Rough figures, taken from calculations and perturbed at random

sapphire (Al2O3), 1NN complex of the Al monovacancy with Zn at a site normally held by Al by approximate HSE06 (remark: Zn_Al–v_Al can rearrange into a lower defect) → CBM-referenced depth of ε(-1/-2) 6.67 eV
4H-SiC (space group P63mc), vanadium (V, which isn't a vacancy) on Si's site next to interstitial H by approximate DFT-HSE06 → E_CBM - E(0/1+) 2.05 eV